Predictions of a model fitted to DFT

According to ML-r2SCAN+rVV10, amorphous Al19.8Ga15.6Zn5.8O58.8 (remark: a learned potential made the glass) has a density of 4.2 g/cm^3.

According to ML-r2SCAN+rVV10 with HSE06 band edges, I4/mmm PbF4(001) on P-3m1 La2O3(0001) has a valence band offset of PbF4 with respect to La2O3 of -3.2 eV.

At the ML-r2SCAN meta-GGA level, Sc3ThZrCSi4 (space group P21/m) shows a compression modulus of 112 GPa.

At the ML-r2SCAN meta-GGA level, the (001) Ce5Sb4S surface (space group I4/m) shows a work function Φ of 3.3 eV.